Surrogate-model predictions

Q: What does ML-estimated r2SCAN+rVV10 give for Fm-3m Ag(111) covered by Pnnm NiSb₂(010)?
A: The W_sep is 1.4 J/m².

Task: estimate the ML-estimated r2SCAN+rVV10 result for Pmmn TaNi3(001) on P63/mmc Zr2InN(0001).
Answer: W_sep 4.75 J/m²